Learned estimates of DFT results for real and hypothetical materials (not calculations)

ML-hybrid DFT (HSE06) predicts that CsNa3Br4 (I-42m) has a predicted band gap of 5.21 eV. ML-hybrid DFT (HSE06) predicts that As4Ba9Se12Te3 (P-3m1) has a predicted band gap of 1.46 eV. ML-HSE06 with spin-orbit coupling predicts that AsB6P5 (P3m1) has a predicted band gap of 1.58 eV. ML-hybrid DFT (HSE06) gives Ag3Al2B4Cs3F24 (P2_1/c) a predicted band gap of 5.36 eV. ML-hybrid DFT (HSE06) gives Ag2CsF9Ti2Yb (P-3m1) a predicted band gap of 0.03 eV. ML-hybrid DFT (HSE06) predicts that O8PTlZr2 (C222_1) has a predicted band gap of 3.19 eV. ML-GW (G0W0 from HSE06) gives As14Cs8O4Ti (C2) a predicted band gap of 2.81 eV. ML-hybrid DFT (HSE06) predicts that AgCsS2SeTi (Cmcm) has a predicted band gap of 0.92 eV.